Formula	Space group	Functional	IR intensity of the most intense mode [km/mol]
BaSrGdBiO6	P-1	ML-r²SCAN	883
Na3ThF7	Cm	ML-r²SCAN	400
CaBO(PO4)	Cc	ML-r²SCAN+U and HSE06	1095
Mn2CrNaO6	P21/c	ML-r²SCAN+U and HSE06	1557
Cs3V2Br9	P63/mmc	ML-r²SCAN+U+rVV10 and HSE06	541
Sm4Y2Th2GeS15	I4mm	ML-r²SCAN	2325
La3Er9Te2S22	P21/m	ML-r²SCAN	2079
double perovskite LiLa2OsO6	-	ML-r²SCAN and HSE06	1207
BaAg2SiSeS3	P1	ML-r²SCAN+rVV10 and r²SCAN	519
La24LuRh3Cl44	P1	ML-r²SCAN+rVV10 and r²SCAN	933
ZnV2O6	P-1	ML-PBEsol+U	2375
CrGeWO6	P42nm	ML-r²SCAN+U and HSE06	2959